Machine-learning estimates, not calculations

When cubic FeRh (100) on top of tetragonal BaTiO3 (100) is calculated with surrogate r2SCAN+rVV10 (remark: this method failed a lab check: work of separation), the work of separation is 2.44 J/m².